A fitted model's guesses for known or invented materials.

Crystal & Symmetry & System & Theory & Remark & (-/0) charge transition level above the VBM [eV] \\
\hline
tetragonal MgAs₄ & P4₁2₁2 & C replacing As & ML-r²SCAN with HSE06 band edges & further charges may be stable & 0.48 \\
rhombohedral BaGe₇Te₈ & R3m & Ba vacancy & ML-HSE06 & further charges may be stable & 0.00 \\
Ba4Hf3O10 & I4/mmm & Nb on Hf's site & ML-DD-RSH-CAM & further charges may be stable & 5.24 \\
triclinic Sc₂SiO₅ & P1̄ & Al replacing Si & ML-r²SCAN & further charges may be stable & 1.11 \\
Si2ON2 & R-3m & O vacancy & ML-DD-RSH-CAM & further charges may be stable & 6.75 \\
stannite-type SnMgCu₂Se₄ & - & antisite Se on the Sn sublattice & ML-HSE06 & further charges may be stable & 0.92 \\
ekanite (ThCa₂Si₈O₂₀) & - & La replacing Ca & ML-HSE06 & further charges may be stable & 6.83 \\
BaMg2F7 & Cmmm & Ba on F's site & ML-r²SCAN with HSE06 band edges & further charges may be stable & 3.57 \\
C2H3N5O2 & P212121 & interstitial O & ML-r²SCAN with HSE06 band edges & further charges may be stable & 3.14 \\
ErPO4 & I41/amd & Mg on Er's site & ML-HSE06 & further charges may be stable; 4f levels left out & 0.57 \\
Ba3InSe4Br & I4/mcm & N on Se's site & ML-r²SCAN+rVV10 with HSE06 band edges & further charges may be stable & 1.32 \\
LuCuHfS4 & P4122 & Cu vacancy & ML-DD-RSH-CAM & further charges may be stable & 0.06 \\
tetragonal Ga₉K₂Fr & I4̄m2 & K vacancy & ML-r²SCAN with HSE06 band edges & further charges may be stable & 0.00 \\
rhombohedral SnSb₂Te₄ & R3m & Sb vacancy & ML-HSE06 & further charges may be stable & 0.00 \\
cubic PbSe & Fm3̄m & antisite Pb on the Se sublattice & ML-HSE06 & further charges may be stable & 0.46 \\
orthorhombic SnHfS₃ & Pnma & Fe replacing Sn & ML-HSE06 & further charges may be stable & 1.36 \\